# Output of a DFT surrogate for possibly hypothetical materials (not first-principles results)

ML-r2SCAN+U and HSE06 run on LaCr(BO3)2 in R-3, No. 148 finished: total infrared intensity = 10637 km/mol
ML-r2SCAN+rVV10 and r2SCAN run on GeP2 in Pbam, No. 55 finished: total infrared intensity = 353 km/mol
ML-r2SCAN meta-GGA run on Ba3Sr3Nb2Ge2O13 in C2/c, No. 15 finished: total infrared intensity = 25948 km/mol
ML-r2SCAN+rVV10 and r2SCAN run on YGa2Se4 in P4/nnc finished: total infrared intensity = 1765 km/mol
ML-r2SCAN meta-GGA run on Li12PmAl10Cu3O27 in R3m finished: total infrared intensity = 30210 km/mol
ML-r2SCAN meta-GGA run on AgBSe2 in Cm, No. 8 finished: total infrared intensity = 953 km/mol
ML-r2SCAN meta-GGA run on K2Sr2(CO3)3 in I213 finished: total infrared intensity = 8965 km/mol
ML-r2SCAN meta-GGA run on AgCPH2S2 in I-42d, No. 122 finished: total infrared intensity = 1580 km/mol
ML-r2SCAN and HSE06 run on BaCuAs2O7 in P-1, No. 2 finished: total infrared intensity = 5834 km/mol
ML-r2SCAN+U and HSE06 run on CuTiTaO5 in Pnma finished: total infrared intensity = 11334 km/mol
ML-r2SCAN meta-GGA run on BaCu2SiSeS3 in P1, No. 1 finished: total infrared intensity = 2152 km/mol
ML-r2SCAN and HSE06 run on AgFeF7 (silver iron fluoride) in Pnma, No. 62 finished: total infrared intensity = 3360 km/mol